Predictions of a model fitted to DFT for possibly hypothetical materials (not first-principles results)

crystal & method & remark & elastic modulus [GPa] \\
\hline
amorphous W57Ta32Ir11 & ML-r2SCAN & a learned potential made the glass; the modulus is about 15% above a fully relaxed glass's & 203 \\
amorphous Ge12Zr59In29 & ML-r2SCAN+rVV10 & a learned potential made the glass & 88 \\
a-Ta$_2$O$_5$-Al$_2$O$_3$ (molar ratio 54:46) & ML-r2SCAN+rVV10 & a learned potential made the glass & 107 \\
a-B$_{80}$Fe$_{10}$In$_{10}$ & ML-r2SCAN & a learned potential made the glass; the modulus is about 15% above a fully relaxed glass's & 181 \\
a-Te$_{43}$Ge$_{32}$Sb$_{15}$Ga$_{10}$ & ML-r2SCAN+rVV10 & a learned potential made the glass & 31.6 \\
a-MgO-Y$_2$O$_3$ (molar ratio 94.2:5.8) & ML-r2SCAN+rVV10 & a learned potential made the glass & 121 \\
a-Ge$_{42}$S$_{36}$In$_{22}$ & ML-r2SCAN+rVV10 & a learned potential made the glass & 51.4 \\
a-Nb$_2$O$_5$-ZrO$_2$ (molar ratio 66.7:33.3) & ML-r2SCAN+rVV10 & a learned potential made the glass & 77 \\
amorphous Cu53Co21Si16Ge10 oxide & ML-r2SCAN+rVV10 & a learned potential made the glass & 75 \\
Ni$_{36}$Ge$_{34}$Fe$_{30}$ metallic glass & ML-r2SCAN & a learned potential made the glass; the modulus is about 15% above a fully relaxed glass's & 108 \\
amorphous Te33B28Si22Zn17 oxide & ML-r2SCAN+rVV10 & a learned potential made the glass & 48.5 \\
amorphous Sb38Ag11Se51 & ML-r2SCAN+rVV10 & a learned potential made the glass & 23.4 \\
amorphous Sn57S43 & ML-r2SCAN+rVV10 & a learned potential made the glass & 32.9 \\
a-Ta$_2$O$_5$-TiO$_2$-HfO$_2$ (molar ratio 37:53.4:9.6) & ML-r2SCAN+rVV10 & a learned potential made the glass & 102 \\
amorphous Fe65Ta17Ni18 & ML-r2SCAN & a learned potential made the glass; the modulus is about 15% above a fully relaxed glass's & 149 \\
Al$_{74}$B$_{13}$P$_{13}$ metallic glass & ML-r2SCAN & a learned potential made the glass; the modulus is about 15% above a fully relaxed glass's & 93 \\